Estimates, from a fitted model

ML-estimated band gap [eV]
CeBi2Cl2O6: 2.5
Cu2PdO4: 1.0
CsFe3.7Ag0.3P12: 0.35
Mo0.11W0.89S2: 2.1
IrSn0.3Se1.7: 0.70
Li3MnZn0.9Cd0.1N3: 1.3
Be0.15Zn0.85O: 3.7
La2Er3Fe8Ag3O21: 1.9